RbAlSi3O8 [P-1]
functional: ML-r2SCAN meta-GGA
optical permittivity ε_opt: 2.31

InGeSbO6(011) [No. 2], from the bulk band edges
functional: ML-r²SCAN+rVV10
ionization energy: 8.29 eV